crystal, theory, remark, Ec − EF at the interface [eV]
cubic MgPd(110) deposited on monoclinic La2SiO5(010), ML-r²SCAN+rVV10 with HSE06 band edges, this method failed a lab check, 2.11
orthorhombic NiB(111) deposited on trigonal MgBr2(0001), ML-r²SCAN+rVV10 with HSE06 band edges, this method failed a lab check, 2.20
cubic NdMg2(110) deposited on rhombohedral LiCoO2(10-14), ML-r²SCAN+rVV10 with HSE06 band edges, this method failed a lab check; 4f levels left out, 1.38
tetragonal Ta2Si(101) deposited on SiO2(001) [I-42d], ML-r²SCAN+rVV10 with HSE06 band edges, this method failed a lab check, 3.07
orthorhombic TaB(001) deposited on cubic Gd2O3(110), ML-r²SCAN+rVV10 with HSE06 band edges, this method failed a lab check; 4f levels left out, 1.25
tetragonal In(101) deposited on monoclinic Pb2O3(100), ML-r²SCAN+rVV10 with HSE06 band edges, this method failed a lab check, 0.34
orthorhombic WP2(010) deposited on orthorhombic Cu2MgSiS4(110), ML-r²SCAN+rVV10 with HSE06 band edges, this method failed a lab check, 2.04
tetragonal PdHg(101) deposited on cubic PtP2(100), ML-r²SCAN+rVV10 with HSE06 band edges, this method failed a lab check, 1.04
Pm-3m RuAl(110) on P63/mmc CuScO2(11-20), ML-r²SCAN+rVV10 with HSE06 band edges, this method failed a lab check, 1.95
P63/mmc PtSb(10-10) on P21/m ZrSe3(001), ML-r²SCAN+rVV10 with HSE06 band edges, this method failed a lab check, 0.24
P63/mmc Mg(10-11) on R-3m CuCrO2(1-102), ML-r²SCAN+rVV10 with HSE06 band edges, this method failed a lab check, 1.40
"hexagonal Ti2GaN(0001) deposited on rhombohedral RbLuO2(10-14), lattice match 2", ML-r²SCAN+rVV10 with HSE06 band edges, this method failed a lab check, 0.97